Learned estimates of DFT results for known or invented materials (not simulated directly):

With ML-r²SCAN+rVV10, we obtain for amorphous 87.6SiO2–8.1Nb2O5–4.3HfO2 (mol%) (remark: a learned potential made the glass) a density of 2.73 g/cm^3. Calculations on amorphous Si46Al23Zn18Ba13 oxide with ML-r²SCAN+rVV10 (remark: a learned potential made the glass) yield a density of 3.35 g/cm^3. Calculations on amorphous Ba0.43Hf0.36Al0.21O1.197N0.179 with ML-r²SCAN+rVV10 (remark: a learned potential made the glass) yield a density of 6.25 g/cm^3. Calculations on amorphous Fe64Nb22B14 with ML-r²SCAN (remark: a learned potential made the glass) yield a density of 7.79 g/cm^3.